Values estimated by a neural network for materials that may not exist.

NiZrF6 (R-3), (01-12)-oriented surface | ML-r2SCAN+U | ionisation energy: 9.12 eV
Ba5As2O2 (P4/mmm), (112)-oriented surface | ML-r2SCAN | ionisation energy: 1.87 eV
Ra2Gd2O5 (C2/m), (100)-oriented surface | ML-r2SCAN | ionisation energy: 3.13 eV
Ac2Be2O5 (C2/c), (110)-oriented surface | ML-r2SCAN | ionisation energy: 4.82 eV
CdIn7Bi7Se14S (P-1), (001)-oriented surface | ML-r2SCAN+rVV10 | ionisation energy: 5.03 eV
Ba3Dy2O6 (I4/mmm), (101)-oriented surface | ML-r2SCAN (remark: 4f levels left out) | ionisation energy: 4.23 eV
Zn2TiO4 (P4122), (110)-oriented surface | ML-r2SCAN | ionisation energy: 6.23 eV
Tl2PdGe5S12 (P4/n), (100) surface | ML-r2SCAN | ionisation energy: 5.74 eV
Ho2Se3 (R-3c), (0001)-oriented surface | ML-r2SCAN (remark: 4f levels left out) | ionisation energy: 7.10 eV
FrSbO3 (R-3c), (11-26) surface | ML-r2SCAN | ionisation energy: 5.07 eV
RbNd2AgS4 (Cmcm), (130)-oriented surface | ML-r2SCAN+rVV10 (remark: 4f levels left out) | ionisation energy: 4.68 eV
CaYCuS3 (Cmcm), (130) surface | ML-r2SCAN | ionisation energy: 4.35 eV